Surrogate-model predictions

ML-predicted HSE06 predicts that the Be-Sb pair (Beᵢ–Sb_{Ga}) in gallium nitride has a binding energy for neutral pair from neutral constituents (energy released on pairing) of -0.16 eV. surrogate HSE06 predicts that the Be-Si pair (Beᵢ–Si_{Hf}) in baddeleyite-type hafnium oxide has a binding energy for neutral pair from neutral constituents (energy released on pairing) of 2.04 eV. ML-predicted HSE06 predicts that Cd on Al's site next to S on O's site in alpha-Al2O3 [R-3c] has a binding energy for neutral pair from neutral constituents (energy released on pairing) of 1.62 eV. ML-predicted HSE06 gives Al on Ga's site next to B on Ga's site in β-Ga2O3 [C2/m] a binding energy for (Al_{Ga}–B_{Ga})⁰ from Al_{Ga}⁰ + B_{Ga}⁰ (energy released on pairing) of 0.01 eV. ML-estimated HSE06 gives the Cr-vacancy pair (Crᵢ–V_{Si}) in zinc-blende silicon carbide a binding energy for (V_{Si}–Crᵢ)⁺¹ from V_{Si}⁰ + Crᵢ⁺¹ (energy released on pairing) of 3.77 eV.